# Surrogate-model predictions for real and hypothetical materials (not simulated directly)

At the ML-RPBE level, the (001) face of Co2La6Ca (space group Immm, orthorhombic) shows a DFT-RPBE adsorption energy E_ads of O of -2.85 eV.

According to ML-DFT-r2SCAN, the (150) face of Ti2CrN3 (space group Immm, orthorhombic) has a specific surface energy of 1.59 J/m².